Properties predicted by machine learning for real and hypothetical materials.

We ran an ML model of a dielectric-dependent hybrid+SOC on the β-(AlxGa1−x)2O3 (x = 0.75)/β-(AlxIn1−x)2O3 (x = 0.75) heterojunction on a (010) β-In0.25Ga1.75O3 substrate (remark: this method failed a lab check) and found that its hole barrier from the first layer into the second is 0.12 eV.
We ran an ML model of a dielectric-dependent hybrid+SOC on the KTaO3/KxAg1−xNbO3 (x = 0.5) heterojunction on a (001) SrTiO3 substrate (remark: this method failed a lab check) and found that its hole barrier from the first layer into the second is -0.72 eV.